Compound, Method, Remark, Result
amorphous Al0.5Si0.5O1.27N0.32 on monolayer WSe2, ML-r²SCAN with hybrid band edges, a learned potential made the glass; this method failed a lab check, conduction-band offset (Al₀.₅Si₀.₅O₁.₂₇N₀.₃₂ minus WSe₂) 1.57 eV
a-Zr₀.₈Al₀.₂O₁.₉–InGaP₂ interface, ML-r²SCAN with hybrid band edges, a learned potential made the glass; this method failed a lab check, conduction-band offset (Zr₀.₈Al₀.₂O₁.₉ minus InGaP₂) 1.63 eV
amorphous N2Mg2O7 on GaN, ML-r²SCAN with hybrid band edges, a learned potential made the glass; this method failed a lab check, conduction-band offset (N₂Mg₂O₇ minus GaN) 2.31 eV
a-Hf₀.₆Tb₀.₄O₁.₈–4H-SiC interface, ML-r²SCAN with hybrid band edges, a learned potential made the glass; this method failed a lab check; 4f levels left out, conduction-band offset (Hf₀.₆Tb₀.₄O₁.₈ minus 4H-SiC) 0.54 eV
a-Hf₀.₆Al₀.₄O₁.₅₄N₀.₁₇–4H-SiC interface, ML-r²SCAN with hybrid band edges, a learned potential made the glass; this method failed a lab check, conduction-band offset (Hf₀.₆Al₀.₄O₁.₅₄N₀.₁₇ minus 4H-SiC) 0.81 eV
a-P₀.₉La₀.₁O₂.₄–GaN interface, ML-r²SCAN with hybrid band edges, a learned potential made the glass; this method failed a lab check, conduction-band offset (P₀.₉La₀.₁O₂.₄ minus GaN) 4.88 eV
a-Dy₀.₆Ga₀.₄O₁.₅–GaN interface, ML-r²SCAN with hybrid band edges, a learned potential made the glass; this method failed a lab check; 4f levels left out, conduction-band offset (Dy₀.₆Ga₀.₄O₁.₅ minus GaN) 1.05 eV
a-Ta₀.₉Sc₀.₁O₂.₄–1L-WS₂ interface, ML-r²SCAN with hybrid band edges, a learned potential made the glass; this method failed a lab check, conduction-band offset (Ta₀.₉Sc₀.₁O₂.₄ minus WS₂) 0.77 eV
a-Hf₀.₆Sm₀.₄O₁.₈–Si interface, ML-r²SCAN with hybrid band edges, a learned potential made the glass; this method failed a lab check; 4f levels left out, conduction-band offset (Hf₀.₆Sm₀.₄O₁.₈ minus Si) 1.64 eV
amorphous Y0.8Sm0.2O1.5 on InP, ML-r²SCAN with hybrid band edges, a learned potential made the glass; this method failed a lab check; 4f levels left out, conduction-band offset (Y₀.₈Sm₀.₂O₁.₅ minus InP) 2.29 eV
a-Sm₀.₆Zr₀.₄O₁.₇–4H-SiC interface, ML-r²SCAN with hybrid band edges, a learned potential made the glass; this method failed a lab check; 4f levels left out, conduction-band offset (Sm₀.₆Zr₀.₄O₁.₇ minus 4H-SiC) 0.11 eV
amorphous Al0.8Ba0.2O0.85N0.37 on 4H-SiC, ML-r²SCAN with hybrid band edges, a learned potential made the glass; this method failed a lab check, conduction-band offset (Al₀.₈Ba₀.₂O₀.₈₅N₀.₃₇ minus 4H-SiC) 0.59 eV
a-Ca₀.₆P₀.₄Ge₁.₄–SiGe interface, ML-r²SCAN with hybrid band edges, a learned potential made the glass; this method failed a lab check, conduction-band offset (Ca₀.₆P₀.₄Ge₁.₄ minus SiGe) 1.03 eV
amorphous Si0.6Zn0.4O1.6 on Si, ML-r²SCAN with hybrid band edges, a learned potential made the glass; this method failed a lab check, conduction-band offset (Si₀.₆Zn₀.₄O₁.₆ minus Si) 1.30 eV
a-Ga₀.₉Lu₀.₁S₁.₅–GaN interface, ML-r²SCAN with hybrid band edges, a learned potential made the glass; this method failed a lab check, conduction-band offset (Ga₀.₉Lu₀.₁S₁.₅ minus GaN) 1.28 eV
a-Sc₀.₉Ta₀.₁O₁.₆–1L-WSe₂ interface, ML-r²SCAN with hybrid band edges, a learned potential made the glass; this method failed a lab check, conduction-band offset (Sc₀.₉Ta₀.₁O₁.₆ minus WSe₂) 1.80 eV
a-Ca₀.₇Zr₀.₃O₁.₃–Ga₂AsP interface, ML-r²SCAN with hybrid band edges, a learned potential made the glass; this method failed a lab check, conduction-band offset (Ca₀.₇Zr₀.₃O₁.₃ minus Ga₂AsP) 1.31 eV
amorphous Er0.6Be0.4O1.3 on GaN, ML-r²SCAN with hybrid band edges, a learned potential made the glass; this method failed a lab check; 4f levels left out, conduction-band offset (Er₀.₆Be₀.₄O₁.₃ minus GaN) 1.79 eV
a-Ba₀.₆La₀.₄O₁.₂–GaN interface, ML-r²SCAN with hybrid band edges, a learned potential made the glass; this method failed a lab check, conduction-band offset (Ba₀.₆La₀.₄O₁.₂ minus GaN) 1.09 eV
a-GaO₁.₂₉N₀.₁₄–InGaAs₂ interface, ML-r²SCAN with hybrid band edges, a learned potential made the glass; this method failed a lab check, conduction-band offset (Ga₁O₁.₂₉N₀.₁₄ minus InGaAs₂) 0.66 eV
a-Ga₀.₈Si₀.₂O₁.₆–1L-MoSe₂ interface, ML-r²SCAN with hybrid band edges, a learned potential made the glass; this method failed a lab check, conduction-band offset (Ga₀.₈Si₀.₂O₁.₆ minus MoSe₂) 0.08 eV
a-Sc₀.₆Zr₀.₄O₁.₇–InAs interface, ML-r²SCAN with hybrid band edges, a learned potential made the glass; this method failed a lab check, conduction-band offset (Sc₀.₆Zr₀.₄O₁.₇ minus InAs) 3.17 eV
a-Ge₀.₉Al₀.₁O₁.₉₅–GaN interface, ML-r²SCAN with hybrid band edges, a learned potential made the glass; this method failed a lab check, conduction-band offset (Ge₀.₉Al₀.₁O₁.₉₅ minus GaN) 1.10 eV
a-HfS₁.₇₁N₀.₁₉–1L-WSe₂ interface, ML-r²SCAN with hybrid band edges, a learned potential made the glass; this method failed a lab check, conduction-band offset (Hf₁S₁.₇₁N₀.₁₉ minus WSe₂) 0.61 eV
amorphous Sc0.7Si0.3O1N0.43 on 4H-SiC, ML-r²SCAN with hybrid band edges, a learned potential made the glass; this method failed a lab check, conduction-band offset (Sc₀.₇Si₀.₃O₁N₀.₄₃ minus 4H-SiC) 0.85 eV
a-AlAsO₄–1L-WS₂ interface, ML-r²SCAN with hybrid band edges, a learned potential made the glass; this method failed a lab check, conduction-band offset (AlAsO₄ minus WS₂) 0.78 eV
amorphous Si0.7P0.3O2.15 on GaN, ML-r²SCAN with hybrid band edges, a learned potential made the glass; this method failed a lab check, conduction-band offset (Si₀.₇P₀.₃O₂.₁₅ minus GaN) 4.22 eV
a-AlNbO₄–GaAs interface, ML-r²SCAN with hybrid band edges, a learned potential made the glass; this method failed a lab check, conduction-band offset (AlNbO₄ minus GaAs) 1.06 eV
a-Sc₀.₆Y₀.₄O₁.₅–1L-MoSe₂ interface, ML-r²SCAN with hybrid band edges, a learned potential made the glass; this method failed a lab check, conduction-band offset (Sc₀.₆Y₀.₄O₁.₅ minus MoSe₂) 2.82 eV
a-Ge₀.₆P₀.₄O₁.₆N₀.₄–4H-SiC interface, ML-r²SCAN with hybrid band edges, a learned potential made the glass; this method failed a lab check, conduction-band offset (Ge₀.₆P₀.₄O₁.₆N₀.₄ minus 4H-SiC) 1.60 eV
amorphous GaYO3 on monolayer MoSe2, ML-r²SCAN with hybrid band edges, a learned potential made the glass; this method failed a lab check, conduction-band offset (GaYO₃ minus MoSe₂) 1.66 eV
amorphous Si2Ta2O9 on monolayer MoSe2, ML-r²SCAN with hybrid band edges, a learned potential made the glass; this method failed a lab check, conduction-band offset (Si₂Ta₂O₉ minus MoSe₂) 0.94 eV